1. orthorhombic CaGaGe2 [#63]: ML-r2SCAN phonon-limited resistivity at 300 K 33 μΩ cm